Estimated by a model fitted to DFT

Within ML-r2SCAN, vacancy-mediated F_O (V_O partner), q = +1 in BeO (space group P63mc) (wurtzite) is found to have a kinetic barrier to long-range diffusion of 4.74 eV.